1. amorphous S-Si (30 at.% Si, balance S): an ML model of a learned potential dens. 1.79 g cm⁻³
2. amorphous Sr0.37Al0.37Ta0.14Si0.12O1.51: an ML model of a learned potential dens. 4.28 g cm⁻³
3. amorphous Ge40Ga2Te58: an ML model of a learned potential dens. 5.41 g cm⁻³
4. amorphous silicon aluminum oxynitride (Si0.63Al0.37O1.105N0.473): an ML model of a learned potential dens. 2.70 g cm⁻³
5. amorphous Si0.74Ta0.14La0.12O2.01: an ML model of a learned potential dens. 3.37 g cm⁻³
6. amorphous Ti46La24Si22Ta8 oxide: an ML model of a learned potential dens. 4.79 g cm⁻³
7. amorphous aluminum silicon oxynitride (Al0.62Si0.38O0.898N0.528): an ML model of a learned potential dens. 2.87 g cm⁻³
8. amorphous Al0.32Si0.3Ta0.23Y0.15O1.88: an ML model of a learned potential dens. 4.27 g cm⁻³
9. amorphous Al56Si32Ti12 oxide: an ML model of a learned potential dens. 2.71 g cm⁻³
10. amorphous Te0.33Ge0.24Se0.24As0.19: an ML model of a learned potential dens. 4.80 g cm⁻³
11. amorphous Si82Al10Mg8 oxide: an ML model of a learned potential dens. 2.26 g cm⁻³
12. amorphous Si42Sr32Ti15Sc11 oxide: an ML model of a learned potential dens. 3.45 g cm⁻³
13. amorphous As28Si13Se49Te10: an ML model of a learned potential dens. 3.95 g cm⁻³
14. amorphous Se0.52Sb0.22Te0.16Si0.1: an ML model of a learned potential dens. 4.68 g cm⁻³
15. amorphous Ta0.69Si0.18Sr0.13O2.21: an ML model of a learned potential dens. 5.86 g cm⁻³
16. amorphous Si0.62Mg0.31Y0.07O1.66: an ML model of a learned potential dens. 2.66 g cm⁻³